At the ML-DFT-HSE06 level, SrHoCo4O7 in Cm (remark: 4f levels left out) shows an estimated band gap of 1.86 eV.

At the ML-DFT-HSE06 level, orthorhombic Al5P3Se3 in Pmm2 shows an estimated band gap of 1.92 eV.

According to ML-DD-r2SCANH with spin-orbit coupling, monoclinic silver indium sulfide Ag47InS24 in P2/m has an estimated band gap of 1.45 eV.

According to ML-DFT-HSE06, orthorhombic lithium vanadium oxide Li4V2O7 in Fmmm has an estimated band gap of 4.71 eV.

At the ML-DFT-HSE06 level, monoclinic zinc hafnium titanium oxide Zn12HfTi23O60 in Cm shows an estimated band gap of 4.39 eV.

At the ML-DFT-HSE06 level, cubic Cs2Ge2Se5 in P-43m shows an estimated band gap of 2.81 eV.

At the ML-GW (G0W0@r2SCAN) level, ZrFe2SiO7 in P-1 shows an estimated band gap of 3.26 eV.

According to ML-DFT-HSE06, tetragonal Pu3CdPCl6 in P4/mmm has an estimated band gap of 0.10 eV.

At the ML-DFT-HSE06 level, trigonal Ca2Tl3H4IBr4 in P-3m1 shows an estimated band gap of 3.60 eV.

According to ML-DFT-HSE06, triclinic YO(OH) in P-1 has an estimated band gap of 5.91 eV.

At the ML-HSE06 with spin-orbit coupling level, LiGa2SiHgC4 in P1 shows an estimated band gap of 0.36 eV.

According to ML-DD-r2SCANH with spin-orbit coupling, tetragonal sodium scandium selenide NaScSe2 in I4/mcm has an estimated band gap of 2.29 eV.

At the ML-DFT-HSE06 level, KCuAlF6 in Pnma shows an estimated band gap of 4.75 eV.

According to ML-DFT-HSE06, monoclinic protactinium vanadium selenide Pa5VSe6 in C2/m has an estimated band gap of 0.00 eV.

At the ML-DFT-HSE06 level, monoclinic Cs2SCl4 in Cm shows an estimated band gap of 3.71 eV.

At the ML-DFT-HSE06 level, Zn15Zr16TcO48 in Cm shows an estimated band gap of 2.89 eV.

At the ML-DFT-HSE06 level, cubic barium indium tin oxide Ba2InSnO6 in Fm-3m shows an estimated band gap of 0.00 eV.

According to ML-DD-RSH-CAM with spin-orbit coupling, triclinic strontium palladium tin oxide Sr12PdSn5O24 in P-1 has an estimated band gap of 4.94 eV.

At the ML-DFT-HSE06 level, orthorhombic strontium calcium telluride SrCa3Te4 in Cmmm shows an estimated band gap of 2.33 eV.

At the ML-HSEsol level, ScZn3Sb3 in R-3 shows an estimated band gap of 0.33 eV.

At the ML-DFT-HSE06 level, monoclinic N18H12 in P21/c shows an estimated band gap of 5.60 eV.

At the ML-DFT-HSE06 level, trigonal sodium scandium beryllium sulfide NaScBe6S8 in P-3m1 shows an estimated band gap of 2.70 eV.

At the ML-DFT-HSE06 level, Sr2Sc in Cmc21 shows an estimated band gap of 0.00 eV.

According to ML-DFT-HSE06, orthorhombic sodium magnesium zinc antimonide Na2MgZnSb2 in Ibam has an estimated band gap of 0.94 eV.

According to ML-DFT-HSE06, tetragonal NaMg16Ag7Sc8O32 in I4/mmm has an estimated band gap of 3.03 eV.

According to ML-DFT-HSE06, CaP4O11 in Cmce has an estimated band gap of 7.37 eV.

According to ML-DFT-HSE06, trigonal radium cadmium niobium oxide Ra5CdNb24O66 in P321 has an estimated band gap of 4.04 eV.

According to ML-HSE06 with spin-orbit coupling, triclinic silver titanium vanadium selenide Ag2TiV2Se6 in P-1 has an estimated band gap of 0.85 eV.

At the ML-DFT-HSE06 level, monoclinic Sr2Ca(OH)6 in P21/c shows an estimated band gap of 6.22 eV.

According to ML-DFT-HSE06, orthorhombic CaAlGeN3 in Pmc21 has an estimated band gap of 3.89 eV.

According to ML-DFT-HSE06, Cs8AuI3Br4 in R-3m has an estimated band gap of 4.39 eV.

At the ML model of an optimally tuned hybrid level, orthorhombic strontium calcium silver fluoride SrCaAgF5 in Pnma shows an estimated band gap of 6.87 eV.